| compound | symmetry | method | remark | result |
|---|---|---|---|---|
| VB2 contact to Cd2SeTe(001) | - | ML-r2SCAN with HSE06 band edges | this method failed a lab check | electron barrier -0.1 eV |
| AlxGa1−xN (x = 0.3125)/In0.25Al0.375Ga0.375N, strained to AlN (0001) | - | ML-HSE06+SOC | this method failed a lab check | electron barrier from the first layer into the second -0.7 eV |
| CLa2NiPb | #166 | ML-r2SCAN | - | plasma frequency 3.7 eV |
| LaTc2SiAs | I4mm | ML-r2SCAN | - | energy of formation -0.8 eV per atom |